Surrogate-model predictions

- monoclinic HfO2 [P21/c], single P atom replacing O in the first coordination shell of the F_i defect: ML-predicted HSE06 binding energy of the pair in charge state +2 2.35 eV